# Predictions of a model fitted to DFT

| Formula | Space group | System | Method | Remark | Result |
|---|---|---|---|---|---|
| amorphous W$_{72}$Ni$_{18}$Si$_{10}$ | - | - | ML-r²SCAN | a learned potential made the glass | density 16.22 g/cm³ |
| Ru | P63/mmc | dilute Ag solute | ML-r²SCAN | - | heat of solution from its element 2.03 eV |
| Al$_{2}$Ca$_{2}$S$_{3}$Se$_{2}$ (001) surface | P1, No. 1 | - | ML-r²SCAN | - | surface energy 0.39 J/m² |
| zirconium titanium bismuth antimonide ZrTi$_{2}$BiSb$_{2}$ | P4$_{2}$/mmc, No. 131 | - | ML-r²SCAN | - | shear modulus 49 GPa |
| antimony triselenide | C2/m, No. 12 | substitutional I on the Se site | ML-r2SCAN+rVV10 with HSE06 band edges | further charges may be stable | transition level above valence band (+1/0) 0.81 eV |
| tantalum tungsten oxide Ta$_{2}$WO$_{8}$ | Cmmm, No. 65 | T/K = 300 | ML-r²SCAN | - | isotopically pure lattice thermal conductivity 10.3 W/(m K) |
| B$_{2}$Cl$_{4}$CuH$_{12}$Si$_{11}$ | C2/c, No. 15 | - | ML-r2SCAN+rVV10 | - | hole mass 4.0 m_e |
| BaCuGeLiTe$_{4}$ | I$\bar{4}$, No. 82 | H at an interstitial site | an ML model of the study of a defect (r2SCAN, against HSE06's band edges) | further charges may be stable | defect's formation energy in mid-gap, under the growth that favours it 1.63 eV |
| β-Al$_{1.5}$Ga$_{0.5}$O$_{3}$/β-Al$_{1.5}$In$_{0.5}$O$_{3}$ heterostructure grown on β-Ga$_{2}$O$_{3}$(001) | - | - | an ML model of a dielectric-dependent hybrid + spin-orbit coupling | this method failed a lab check | hole barrier from the first layer into the second -0.04 eV |
| NbMo2O8 | Im-3m | (211) surface | ML-r2SCAN+rVV10 | - | work function 5.90 eV |
| AgMg intermetallic | Pm$\bar{3}$m, No. 221 | (111) slab | ML-r²SCAN | - | work function 3.82 eV |
| PbTiO$_{3}$/AgSbO$_{3}$ heterostructure grown on PrScO$_{3}$(001) | - | - | an ML model of a dielectric-dependent hybrid + spin-orbit coupling | this method failed a lab check | electron barrier from the first layer into the second -1.77 eV |
| CoGaO$_{8}$P$_{2}$ (10$\bar{2}$) surface | P2$_{1}$/m, No. 11 | from the bulk band edges | ML-HSE | - | ionization potential 9.61 eV |
| film of WSi$_{2}$(110) on CaTi$_{2}$O$_{4}$(001) | - | - | ML-r2SCAN+rVV10 | this method failed a lab check | work of separation 2.13 J/m² |
| film of Au$_{3}$Cu on CdS(10$\bar{1}$0) | - | - | ML-r2SCAN with HSE06 band edges | this method failed a lab check | electron barrier 0.48 eV |
| amorphous 66GeO$_{2}$-23PbO-11TiO$_{2}$ (mol%) | - | - | ML-r²SCAN | a learned potential made the glass | static dielectric constant 11.0 |
| BMg$_{2}$NO$_{2}$ (010) surface | Cmc2$_{1}$, No. 36 | - | ML-r²SCAN | - | ionization potential 4.69 eV |
| Ca2Si | Pnma | Al on Si's site | ML-r2SCAN with HSE06 band edges | further charges may be stable | transition level above valence band (0/-1) 0.36 eV |
| calcium manganese hafnium selenide CaMnHf$_{2}$Se$_{6}$ | C2/m, No. 12 | (10$\bar{1}$) slab, from the bulk band edges | ML-r²SCAN | - | ionization potential 5.41 eV |
| Ba$_{3}$Ge$_{6}$Ti$_{2}$Y$_{6}$Zr$_{10}$ (110) surface | I4/mmm, No. 139 | - | ML-DFT-LDA | - | work function 3.25 eV |
| Bi$_{10}$O$_{20}$S$_{3}$Sn$_{4}$ | Cm, No. 8 | vacancy-mediated O self-diffusion, ion charge: -2, path: the easiest | ML-r2SCAN on a learned potential's paths | - | migration barrier 0.61 eV |
| 1L-GaTe/Cd(0001) interface | - | - | ML-r2SCAN+rVV10 with HSE06 band edges | this method failed a lab check | electron barrier 0.36 eV |
| AgTaO3 | R-3 | - | ML-r²SCAN | - | electronic permittivity by r2SCAN 4.71 |
| film of Nb$_{2}$AlC on Si(110), with interfacial Ag | - | - | ML-r2SCAN with HSE06 band edges | this method failed a lab check | electron barrier 0.35 eV |
| lithium silver selenide LiAg$_{3}$Se$_{2}$ | Pn$\bar{3}$m, No. 224 | - | ML-r2SCAN+rVV10 | - | shear modulus 11.6 GPa |
| baddeleyite-structured ZrO$_{2}$(001)–Cd(0001) interface | - | - | ML-r2SCAN+rVV10 with HSE06 band edges | - | electron barrier 0.91 eV |
| calcium lead selenide CaPb$_{3}$Se$_{4}$ | Pm$\bar{3}$m, No. 221 | (210) slab | ML-r2SCAN+rVV10 | - | ionization potential 4.54 eV |
| zinc iridium selenide ZnIr$_{2}$Se$_{4}$ | Fd$\bar{3}$m, No. 227 | (111) slab | ML-r2SCAN+rVV10 | - | ionization potential 4.77 eV |
| film of ScCu on CdZnTe$_{2}$(001) | - | - | ML-r2SCAN with HSE06 band edges | this method failed a lab check | electron barrier 0.42 eV |
| CaGaSbIr3 | Amm2 | - | ML-r²SCAN | - | resistivity at 300 K 31.1 μΩ cm |
| amorphous Hf49Mo31B20 oxide | - | - | ML-r2SCAN+rVV10 | a learned potential made the glass | Young's modulus 80 GPa |
| Mg2NbN3 | Cmc21 | - | ML-r²SCAN | - | hole mass 1.86 m_e |